Estimated by a model fitted to DFT

* bixbyite In2O3, first-neighbour pair formed by substitutional Ga on the In site and Se substituting for O: ML-estimated HSE06 binding energy of the pair in charge state +4 1.07 eV
* zinc-blende AlAs (F-43m), substitutional Sc on the Al site with the Al vacancy as its nearest neighbour: surrogate HSE06 binding energy at E_F = the valence band's top 0.15 eV
* C (Fd-3m, #227), pair made of a substitutional vanadium impurity and a substitutional Ga impurity: ML-predicted DFT-HSE06 (remark: shallow levels aren't counted) transition level above valence band (+1/0) 1.05 eV
* litharge-type SnO, Ta on Sn's site next to interstitial H: surrogate HSE06 neutral complex dissociation energy -0.14 eV